Machine-learning estimates for known or invented materials (not simulated directly):

With ML-r2SCAN+U, we obtain for Nb1 O6 Ti1 Y1 (Pnc2) an electron effective mass m* of 4.7 m_0.
With ML-r2SCAN+rVV10, we obtain for Tl2CuVS4 (Fddd) an electron effective mass m* of 2.26 m_0.
Calculations on Ag1 Ca1 F6 Tl1 (P4_2nm) with ML-r2SCAN yield an electron effective mass m* of 0.68 m_0.
Calculations on Al1 Eu1 Ga1 Hg1 O8 Ta1 (P1) with ML-r2SCAN yield an electron effective mass m* of 19.7 m_0.
With ML-HSE06 with spin-orbit coupling where it matters, over all directions, we obtain for Pb7As4Se13 (C2/m) an electron effective mass m* of 0.271 m_0.
Calculations on O12 Sb4 V1 (C2/m) with ML-r2SCAN+U yield an electron effective mass m* of 4.6 m_0.
With ML-r2SCAN+rVV10, we obtain for F2 In1 Li1 O1 (P-1) an electron effective mass m* of 0.50 m_0.
With ML-r2SCAN+rVV10, we obtain for Al1 Hg1 I5 K1 (P2_1/c) an electron effective mass m* of 1.17 m_0.
Calculations on C3 Lu2 Y2 (I-4) with ML-r2SCAN yield an electron effective mass m* of 0.45 m_0.
With ML-r2SCAN+rVV10, we obtain for Li2 Na2 O2 S2 U1 (C2/m) an electron effective mass m* of 7.0 m_0.
With ML-r2SCAN, we obtain for K2 Pb9 Po4 Rb6 Zr1 (P4/mmm) an electron effective mass m* of 0.42 m_0.
Calculations on Cl4 I1 Tl1 (Cmme) with ML-r2SCAN+rVV10 yield an electron effective mass m* of 0.94 m_0.
Calculations on S3 Tl2 (P6_1) with ML-r2SCAN yield an electron effective mass m* of 0.35 m_0.
With ML-r2SCAN+U+rVV10, we obtain for K6Ca3V2Sn3Cl26 (P1) an electron effective mass m* of 17.2 m_0.
With ML-r2SCAN, we obtain for H6 K2 O6 Si1 (R-3) an electron effective mass m* of 0.47 m_0.
With ML-r2SCAN+rVV10, we obtain for F2 S2 W1 (Pmc2_1) an electron effective mass m* of 1.17 m_0.
With ML-r2SCAN+rVV10, we obtain for C5HBrClN3S (P2_1/c) an electron effective mass m* of 4.8 m_0.
With ML-r2SCAN+rVV10, we obtain for C17H10BrNO3 (P-1) an electron effective mass m* of 7.2 m_0.
Calculations on Br18 Cr1 Ir2 Na6 Tl3 (P-1) with ML-r2SCAN+U yield an electron effective mass m* of 5.6 m_0.
Calculations on C21H16INO (P-1) with ML-r2SCAN+rVV10 yield an electron effective mass m* of 6.5 m_0.
With ML-r2SCAN, we obtain for Ba3 O6 Y2 (Pbam) an electron effective mass m* of 0.82 m_0.
Calculations on O4 Si1 Sr2 (P-3m1) with ML-r2SCAN yield an electron effective mass m* of 0.48 m_0.
With ML-r2SCAN+U, we obtain for FeSn(PO4)2 (P21/m) an electron effective mass m* of 0.60 m_0.
With ML-r2SCAN, we obtain for Ga2 Ge2 O8 Sr1 (C2/c) an electron effective mass m* of 0.41 m_0.
With ML-r2SCAN, we obtain for Na3CuS3 (Pna21) an electron effective mass m* of 1.66 m_0.
Calculations on Mg2 Na3 Te6 U1 (C2/m) with ML-r2SCAN+rVV10 yield an electron effective mass m* of 4.6 m_0.
Calculations on Bi2 Mo4 O18 Se1 Sr1 (Cmm2) with ML-r2SCAN yield an electron effective mass m* of 3.0 m_0.
With ML-r2SCAN+rVV10, we obtain for S4 Se1 Te2 Y4 (C2/m) an electron effective mass m* of 0.52 m_0.
With ML-r2SCAN+rVV10, we obtain for ordered LuScS2Br0.25Cl1.75 (R3m) an electron effective mass m* of 1.42 m_0.
Calculations on Am1 Mg3 O6 Rh1 (R-3c) with ML-r2SCAN yield an electron effective mass m* of 18.3 m_0.
With ML-r2SCAN+rVV10, we obtain for C30H36N2O2 (P-1) an electron effective mass m* of 6.0 m_0.
Calculations on BaCuFeO3 (Pc) with ML-r2SCAN+U yield an electron effective mass m* of 8.0 m_0.